# Estimates from a network trained on simulations for possibly hypothetical materials (not calculations)

crystal; space group; functional; remark; estimated E_gap [eV]
Hf4ZrTa2Ti8Sn7C8; P4/mmm; ML-DFT-r2SCAN; -; 0.00
SrTa2GeO8; P1; ML-DFT-r2SCAN; -; 3.78
ScNbO4; P21/c; ML-r²SCAN+rVV10; -; 2.87
MgTi2Ga2; P4/mbm; ML-DFT-r2SCAN; -; 0.00
Li4C4Sb; P21/m; ML-DFT-r2SCAN; -; 0.00
Y9Sn20Ir6Os20; R3m; ML-DFT-r2SCAN; -; 0.00
Na3GaCr2O6; C2/m; ML-r²SCAN+U; -; 3.68
Ba3HfNbIn3Pt6; P21/m; ML-DFT-r2SCAN; -; 0.00
Sr3S2Se; P-3m1; ML-r²SCAN+rVV10; -; 2.65
Ru5As2; Cmcm; ML-DFT-r2SCAN; -; 0.00
Nd3NiSn3; C2/m; ML-DFT-r2SCAN; 4f levels left out; 0.00
Cr5Rh6Zn; P4mm; ML-DFT-r2SCAN; -; 0.00